Machine-learning estimates, not calculations

We ran ML-predicted r2SCAN+rVV10 on rhombohedral AlF$_{3}$(10-14) grown on SiO$_{2}$(100) [P4$_{1}$2$_{1}$2] and found that its separation work is 2.48 J/m2.
We ran ML-predicted r2SCAN+rVV10 on hexagonal Pt$_{2}$Ge(10-11) grown on rhombohedral SrZrN$_{2}$(10-14) (remark: this method failed a lab check: work of separation) and found that its separation work is 2.04 J/m2.
We ran ML-predicted r2SCAN+rVV10 on monoclinic MoTe$_{2}$(001) grown on 1T-PtTe$_{2}$(0001) and found that its separation work is 0.32 J/m2.
When body-centered cubic K(100) grown on hexagonal TaS$_{2}$(0001) is calculated with ML-predicted r2SCAN+rVV10, the separation work is 1.55 J/m2.
We ran ML-predicted r2SCAN+rVV10 on orthorhombic Mo$_{2}$C(101) grown on orthorhombic MoO$_{3}$(100) (remark: this method failed a lab check: work of separation) and found that its separation work is 2.51 J/m2.
We ran ML-predicted r2SCAN+rVV10 on orthorhombic Cr$_{3}$C$_{2}$(001) grown on orthorhombic YSi(111) and found that its separation work is 3.35 J/m2.
We ran ML-predicted r2SCAN+rVV10 on Mn5Si3-type Ti$_{5}$Si$_{3}$(10-11) grown on cubic LaZn(110) and found that its separation work is 2.57 J/m2.
We ran ML-predicted r2SCAN+rVV10 on tetragonal ZrSiSe(001) grown on cubic LaNi$_{2}$(110) and found that its separation work is 1.43 J/m2.
When hexagonal InN(10-10) grown on orthorhombic MoO$_{3}$(100) is calculated with ML-predicted r2SCAN+rVV10, the separation work is 0.54 J/m2.
When the interface between Ag(001) and Cu$_{2}$O(111) is calculated with ML-predicted r2SCAN+rVV10 (remark: this method failed a lab check: a work of adhesion's change between two substrates), the ideal work of separation (W$_{sep}$) is 1.68 J/m2.
We ran ML-predicted r2SCAN+rVV10 on anti-ThCr2Si2-type Gd$_{2}$BiO$_{2}$(001) grown on cubic K$_{2}$O(111) (remark: this method failed a lab check: work of separation) and found that its separation work is 2.01 J/m2.
We ran ML-predicted r2SCAN+rVV10 on cubic Nb$_{3}$Pt(100) grown on CsCl-type YAg(100) and found that its separation work is 3.51 J/m2.